Surrogate-model predictions

ML-predicted HSE06 run on beta-gallium oxide, Vac_{Ga}-Mn_{Ga} associate finished: Eb (Mn_{Ga}× + Vac_{Ga}′′ -> (Mn_{Ga}-Vac_{Ga})′′, positive = bound) = 0.92 eV
estimated HSE06 run on wurtzite aluminum nitride, Cl_{N}-Be_{Al} associate finished: Eb (Be_{Al}′ + Cl_{N}•• -> (Be_{Al}-Cl_{N})•, positive = bound) = 2.26 eV